ML estimates for possibly hypothetical materials (not first-principles results):

ML-HSE06 on a learned potential's paths run on V3Ba2O9 [No. 4], vacancy-mediated Ba self-diffusion, ion charge: 2, path: the easiest finished: migration energy barrier = 1.17 eV
ML-HSE06 on a learned potential's paths run on Sr3La(CN2)2F5 [Cm], Sr migration by the interstitial mechanism, charge: 2, path: the easiest finished: migration energy barrier = 0.95 eV
ML-r2SCAN+rVV10 on a learned potential's paths run on In2Te2S [No. 166], vacancy-mediated S self-diffusion, ion charge: -2, path: the easiest finished: migration energy barrier = 1.25 eV
ML-r2SCAN+U+rVV10 on a learned potential's paths run on WO2 [No. 164], vacancy-mediated O self-diffusion, ion charge: -2, path: the easiest finished: migration energy barrier = 1.66 eV
ML-HSE06 on a learned potential's paths run on Sc12AsIr3O24 [No. 14], vacancy-mediated O self-diffusion, ion charge: -2, path: the easiest finished: migration energy barrier = 1.14 eV
ML-r2SCAN on a learned potential's paths run on ScLu3O6 [No. 206], vacancy-mediated O self-diffusion, ion charge: -2, path: the easiest finished: migration energy barrier = 0.98 eV
ML-r2SCAN on a learned potential's paths run on AlMg2Y2LiB12 [No. 62], vacancy-mediated Mg self-diffusion, path: the easiest finished: migration energy barrier = 1.60 eV
ML-r2SCAN+rVV10 on a learned potential's paths run on MgNdCsTe3 [No. 63], vacancy-mediated Cs self-diffusion, ion charge: 2, path: the easiest finished: migration energy barrier = 0.88 eV
ML-r2SCAN on a learned potential's paths run on Hg4Se3S [No. 215], S interstitial migration, path: the easiest finished: migration energy barrier = 0.32 eV
ML-HSE06 on a learned potential's paths run on SnIn2CaO6 [No. 146], Ca interstitial migration, ion charge: 2, path: the easiest finished: migration energy barrier = 1.42 eV
ML-r2SCAN+rVV10 on a learned potential's paths run on InGa3P4 [P-43m], Ga migration by the vacancy mechanism, charge: 3, path: the easiest finished: migration energy barrier = 2.01 eV
ML-HSE06 on a learned potential's paths run on Nb4Ba5O15 [No. 165], vacancy-mediated Ba self-diffusion, ion charge: 2, path: the easiest finished: migration energy barrier = 0.84 eV
ML-r2SCAN+rVV10 on a learned potential's paths run on Y4GaSe2S [P2/m], Se migration by the vacancy mechanism, path: the easiest finished: migration energy barrier = 2.37 eV
ML-HSE06 on a learned potential's paths run on Hg10CsFrF22 [No. 12], vacancy-mediated Cs self-diffusion, ion charge: 1, path: the easiest finished: migration energy barrier = 1.39 eV
ML-r2SCAN on a learned potential's paths run on langasite-type Ga2Ba3Ge4O14, vacancy-mediated Ga self-diffusion, ion charge: 3, path: the easiest finished: migration energy barrier = 1.69 eV
ML-r2SCAN on a learned potential's paths run on HfCe3O8 [R3m], O migration by the vacancy mechanism, charge: -2, path: the easiest finished: migration energy barrier = 0.55 eV
ML-HSE06 on a learned potential's paths run on SnLaNa [No. 216], La interstitial migration, path: the easiest finished: migration energy barrier = 0.85 eV
ML-HSE06 on a learned potential's paths run on LiBiOTe [No. 129], Li interstitial migration, ion charge: 1, path: the easiest finished: migration energy barrier = 0.22 eV
ML-r2SCAN on a learned potential's paths run on Te6RuCu [P-31c], Te migration by the interstitial mechanism, path: the easiest finished: migration energy barrier = 0.28 eV
ML-r2SCAN on a learned potential's paths run on CoTiAs [No. 62], As interstitial migration, path: the easiest finished: migration energy barrier = 1.11 eV
ML-r2SCAN+rVV10 on a learned potential's paths run on Li3LaAs2 [P-3m1], As migration by the vacancy mechanism, charge: 2, path: the easiest finished: migration energy barrier = 1.88 eV
ML-r2SCAN+rVV10 on a learned potential's paths run on Ga5Y9S21 [No. 146], S interstitial migration, path: the easiest finished: migration energy barrier = 0.71 eV
ML-r2SCAN+rVV10 on a learned potential's paths run on Li2CuNbS4 [I-4], S migration by the interstitial mechanism, path: the easiest finished: migration energy barrier = 0.61 eV
ML-r2SCAN on a learned potential's paths run on ScZrC2 [No. 123], vacancy-mediated C self-diffusion, path: the easiest finished: migration energy barrier = 1.61 eV
ML-r2SCAN on a learned potential's paths run on SnBi3C [No. 221], Bi interstitial migration, path: the easiest finished: migration energy barrier = 0.27 eV
ML-r2SCAN on a learned potential's paths run on Ti7Mg2O16 [No. 148], vacancy-mediated Mg self-diffusion, ion charge: 2, path: the easiest finished: migration energy barrier = 1.19 eV
ML-r2SCAN+rVV10 on a learned potential's paths run on Ca5Sb3F [No. 140], F interstitial migration, ion charge: -1, path: the easiest finished: migration energy barrier = 0.67 eV
ML-HSE06 on a learned potential's paths run on GaSmO3 [No. 148], vacancy-mediated Sm self-diffusion, ion charge: 2, path: the easiest finished: migration energy barrier = 2.10 eV
ML-HSE06 on a learned potential's paths run on Ge4SeTe3 [No. 2], vacancy-mediated Ge self-diffusion, ion charge: 2, path: the easiest finished: migration energy barrier = 0.97 eV
ML-r2SCAN on a learned potential's paths run on Ta20C19 [No. 12], vacancy-mediated C self-diffusion, path: the easiest finished: migration energy barrier = 3.44 eV
ML-r2SCAN on a learned potential's paths run on Zr3TiO8 [No. 2], vacancy-mediated O self-diffusion, ion charge: -2, path: the easiest finished: migration energy barrier = 0.77 eV
ML-r2SCAN on a learned potential's paths run on ThLa3H8 [No. 221], H interstitial migration, path: the easiest finished: migration energy barrier = 0.56 eV